Output of a DFT surrogate for real and hypothetical materials:

## YIr2/c-BN(110) Schottky junction
ML-r²SCAN with HSE06 band edges results
remark: this method failed a lab check
hole Schottky barrier: 3.1 eV